BaP4O11 (P2_1, No. 4) | ML-HSE06, on the structure from r²SCAN | electronic contribution to the relative permittivity at the HSE06 level 2.41
KLiCa2As2 (R3m, No. 160) | ML-HSE06 | electronic part of the relative permittivity (ε_el) 5.72
SrZn3HfN4 (P1, No. 1) | ML-r²SCAN | ε_elec from r2SCAN 6.29
Ag2Ni(BO3)2 (C2/m, No. 12) | ML-r²SCAN+U and HSE06 | electronic part of the relative permittivity (ε_el) 6.46